Predictions of a model fitted to DFT for possibly hypothetical materials (not calculations):

We ran ML-DFT-HSE06 on RuOs3Ge4 (space group R3) and found that its predicted band gap is 0.79 eV.
When triclinic Ba4Ti2Mn3PbO13 (space group P-1, triclinic) is calculated with ML-DFT-HSE06, the predicted band gap is 3.09 eV.
We ran ML-DD-RSH-CAM with spin-orbit coupling on monoclinic Al2Sn2Te7 (space group C2, monoclinic) and found that its predicted band gap is 1.06 eV.
When Ba2CaH6 (space group P-1) is calculated with ML-G0W0 with spin-orbit coupling, the predicted band gap is 4.25 eV.